P3221 SiO2(10-11) on I-42d AgAlSe2(101) by ML-r2SCAN+rVV10 (remark: this method failed a lab check) -> work of separation 1.87 J/m²
AlIn2GaMo2O12 (P42nm) by ML-DFT (r2SCAN) -> bulk modulus 201 GPa
monolayer PtTe2 on Ti(10-11) by ML-r2SCAN+rVV10 with HSE06 band edges (remark: this method failed a lab check) -> electron barrier 1.17 eV
Sr<sub>2</sub>PdMoO<sub>6</sub> (P2<sub>1</sub>/c) by ML-r2SCAN+U -> bulk modulus 138 GPa
Ce<sub>2</sub>NBr<sub>3</sub>(112) surface (I4<sub>1</sub>/a), from the bulk band edges by ML-hybrid DFT (HSE06) -> ionization energy 5.73 eV
SnSNH (C2/m) by ML-r2SCAN+rVV10, quasi-harmonic to first order -> mean linear thermal expansion at 300 K by r2SCAN 12.3 10⁻⁶/K
Li<sub>2</sub>CaNpSe<sub>4</sub> (P2/m) by ML-hybrid DFT (HSE06) -> predicted band gap 1.91 eV
Cs<sub>2</sub>As<sub>2</sub>NiTe<sub>6</sub> (P2<sub>1</sub>/c) by ML-DFT (r2SCAN) -> electronic permittivity by r2SCAN 10.5
ZnSn<sub>2</sub>Br<sub>6</sub> (Cm) by ML-r2SCANh -> static dielectric constant 17.9
amorphous 77Ta<sub>2</sub>O<sub>5</sub>-15.9BaO-7.1SiO<sub>2</sub> (mol%) by ML-r2SCAN+rVV10 (remark: a learned potential made the glass) -> formation energy -3.08 eV/atom
ScHfRu (Amm2) by ML-DFT (PBEsol) -> formation energy -0.46 eV/atom
Ba<sub>3</sub>CaCuTe<sub>2</sub> (P-42c) by ML-DFT (r2SCAN) -> plasma frequency 1.37 eV